## ordered BeTe0.5Se0.5 (I-42d), Be-site vanadium
ML-r²SCAN with HSE06 band edges results
remark: further charges may be stable
E(+1/0) - E_VBM: 0.96 eV

## Pnma Sb2Se3(100) on Ama2 Sr2SnS4(100)
ML-r²SCAN+rVV10 with HSE06 band edges results
valence band offset ΔEv (positive if lower in the substrate): 0.61 eV

## NbTa11GaBi3O36 (P1)
ML-HSE06 results
electronic contribution to the dielectric constant: 4.86

## WZrNiN4 (Cmcm)
ML-r2SCAN results
mean κ_lat at 300 K with no phonon–isotope scattering (r2SCAN phonon BTE): 12.2 W/m·K

## ZnAs2 (R3)
ML-GW (G0W0 from r²SCAN) results
predicted energy band gap: 1.41 eV

## LiCl (100)/InGa3N4 (010) [wurtzite (11-20)] stack
ML-r²SCAN+rVV10 results
remark: this method failed a lab check
work of interfacial separation: 0.95 J m⁻²

## Hf4CuSi4/AlGaAs2 (110) interface
ML-r²SCAN with HSE06 band edges results
remark: this method failed a lab check
n-type barrier height: 0.75 eV

## P63/mmc Tc(10-11) on I41/amd CaCrO4(101)
ML-r²SCAN+rVV10 results
remark: this method failed a lab check
work of interfacial separation: 1.83 J m⁻²